Estimated by a model fitted to DFT

Within ML-predicted r2SCAN+rVV10, a film of NbRh3(100) on MgTe(11-20) (remark: this method failed a lab check: work of separation) is found to have a work of separation of 2.18 J m⁻².
a film of AuSn(10-11) on Ba2PbO4(001) was studied in ML-predicted r2SCAN+rVV10 (remark: this method failed a lab check: work of separation), where its work of separation equals 1.24 J m⁻².
Within ML-predicted r2SCAN+rVV10, a film of YIr2(110) on TiSi2(021) [Cmcm] is found to have a work of separation of 4.52 J m⁻².
a film of YIr2(110) on Nb3Au(100) was studied in ML-predicted r2SCAN+rVV10, where its work of separation equals 4.86 J m⁻².
Within ML-predicted r2SCAN+rVV10, Pm-3m HoRh(110) on Pa-3 PdAs2(100) is found to have a work of separation of 2.57 J m⁻².
Pm-3n Nb3Pt(111) on P63/mmc AuSn(0001) was studied in ML-predicted r2SCAN+rVV10, where its work of separation equals 3.73 J m⁻².
a film of Hf2Si(001) on KZnF3(100) was studied in ML-predicted r2SCAN+rVV10 (remark: this method failed a lab check: work of separation), where its work of separation equals 2.24 J m⁻².
a film of Zr(0001) on BaCu2O2(100) was studied in ML-predicted r2SCAN+rVV10 (remark: this method failed a lab check: work of separation), where its work of separation equals 2.21 J m⁻².
Within ML-predicted r2SCAN+rVV10, a film of YbIn(111) on TiSi2(001) [Cmcm] is found to have a work of separation of 1.99 J m⁻².
Fm-3m Ir(110) on P42/mnm Bi2MgO6(100) was studied in ML-predicted r2SCAN+rVV10 (remark: this method failed a lab check: work of separation), where its work of separation equals 3.7 J m⁻².
Pm-3m Cu3Au(100) on P-1 HfZrO4(001) [baddeleyite (001)] was studied in ML-predicted r2SCAN+rVV10 (remark: this method failed a lab check: work of separation), where its work of separation equals 1.47 J m⁻².
Within ML-predicted r2SCAN+rVV10, a film of Fe4N(110) on SrZnF4(001) (remark: this method failed a lab check: work of separation) is found to have a work of separation of 0.99 J m⁻².